Values estimated by a neural network for materials that may not exist.

When Pd(111) on a ThO2(110) (fluorite type) substrate is calculated with ML-r2SCAN+rVV10 (remark: this method failed a lab check), the work of separation is 1.29 J/m².
We ran ML-DFT (r2SCAN) on a dilute Mn dopant in Mg (P6/mmm) and found that its heat of solution from its element is 0.39 eV.
When Be2SnN2Te (001) (P-4m2) is calculated with ML-r2SCAN+rVV10, the surface energy is 0.88 J/m2.
We ran ML-DFT (r2SCAN) on Ba2TaSbPbO8 (P2/m) and found that its static dielectric constant is 47.9.
We ran ML-r2SCAN+rVV10 on HgTl7TcRu7F48 (P-1) and found that its bulk modulus is 20.8 GPa.
When the Cu interstitial in Ca4Bi2O (I4/mmm) (in the growth that favours it most) is calculated with ML-r2SCAN+rVV10 with HSE06 band edges (remark: further charges may be stable), the formation energy with Fermi level in mid gap is 1.24 eV.
We ran an ML model of a dielectric-dependent hybrid with spin–orbit coupling on the β-AlxIn1−xGaO3 (x = 0.75)/β-Al1.5In0.25Ga0.25O3 heterojunction, coherently strained to (010)-oriented β-Al0.75Ga1.25O3 (remark: this method failed a lab check) and found that its electron barrier from the first layer into the second is 0.48 eV.
When a Ga substitutional on Sn in MgCdSn2As4 (I-4) is calculated with ML-r2SCAN+rVV10 with HSE06 band edges (remark: further charges may be stable), the transition level above valence band (0/-1) is 0.00 eV.
We ran ML-r2SCAN+rVV10 on HfTaLuOx glass (Hf:Ta:Lu = 38:36:26) (remark: a learned potential made the glass) and found that its density is 8.87 g/cm³.
When TaCoGa5 (P4/mmm) is calculated with ML-DFT (r2SCAN), the formation energy is -0.15 eV/atom.
When the NaSbO3/KxAg1−xTaO3 (x = 0.5) heterojunction, coherently strained to (001)-oriented SrHf0.25Ti0.75O3 is calculated with an ML model of a dielectric-dependent hybrid with spin–orbit coupling (remark: this method failed a lab check), the electron barrier from the first layer into the second is 1.40 eV.
When a neutral Al vacancy in Sc12Al5Co8Si3 (Cmce) (Al-rich) is calculated with ML-DFT (r2SCAN), the formation energy is 2.56 eV.
We ran ML-DFT (r2SCAN) on W3Re4Ir (11-22) (P-6m2) and found that its work function is 4.69 eV.
When the β-(AlxGa1−x)2O3 (x = 0.375)/β-(AlxGa1−x)2O3 (x = 0.75) heterojunction, coherently strained to (010)-oriented β-Ga2O3 is calculated with an ML model of a dielectric-dependent hybrid with spin–orbit coupling (remark: this method failed a lab check), the hole barrier from the first layer into the second is 0.15 eV.
When Ga(010) on a MgTiO3(10−14) (ilmenite type) substrate is calculated with ML-r2SCAN+rVV10 with HSE06 band edges, the electron barrier is 1.05 eV.
When Ta2ZrSi3 (P6_3/mmc) is calculated with ML-DFT (r2SCAN), the plasma frequency is 3.10 eV.
When Al(111) on a KTaO3(110) (cubic perovskite type) substrate is calculated with ML-r2SCAN+rVV10 (remark: this method failed a lab check), the work of separation is 0.98 J/m².
We ran ML-r2SCAN+rVV10 on a neutral O vacancy in MoO(P2O7) (C2/m) (O-rich) and found that its formation energy is 2.70 eV.
When Ca2Fe2Co2Mo3Pd10 (R3) is calculated with ML-DFT (r2SCAN), the shear modulus is 54 GPa.
We ran ML-r2SCAN+rVV10 with HSE06 band edges on a film of TaN(100) [Fm-3m] on MgSiAs2(001) [I-42d] (remark: this method failed a lab check) and found that its electron barrier is 1.19 eV.
When the Lu5Si3/Si(100) metal-semiconductor junction, with interfacial Y is calculated with ML-DFT (r2SCAN), the interface energy is 0.60 J/m².
When the Bi–Sn exchange defect in Tl2Sn4Bi8Te15S4 (P222) (charge: 0) is calculated with ML-r2SCAN+rVV10, the energy to exchange two nearby atoms is -0.08 eV.
When Sb–Te–Se glass (49 at.% Sb, 41 at.% Te and 10 at.% Se) is calculated with ML-r2SCAN+rVV10 (remark: a learned potential made the glass), the formation energy is 0.01 eV/atom.
We ran ML-r2SCAN with HSE06 band edges on a Ba-on-Zn antisite defect in Ba2ZnTeO6 (R-3) (in the growth that favours it most) (remark: further charges may be stable) and found that its formation energy with Fermi level in mid gap is 3.91 eV.